Surrogate-model predictions

| Formula | Space group | Case | Theory | Result |
|---|---|---|---|---|
| diamond cubic silicon | #227 | Ag_Si-Ag_Si associate | surrogate HSE06 | pairing energy for Fermi level in the middle of the gap (isolated defects minus complex) 1.71 eV |
| alpha-calcium fluoride | - | Sr_Ca-K_i associate | ML-estimated HSE06 | pairing energy for Fermi level at the conduction band minimum (isolated defects minus complex) 0.39 eV |
| ordered Hf0.5Zr0.5O2 | #7 | F_O-In_Zr associate, alloy with ordered site occupancy | ML-predicted HSE06 | pairing energy for Fermi level at the host's own trapped hole's level (isolated defects minus complex) 0.08 eV |
| zinc-blende ZnSe | F-43m | Ni on Zn's site next to interstitial O | ML-HSE06 | pairing energy for Fermi level at the conduction band minimum (isolated defects minus complex) 0.26 eV |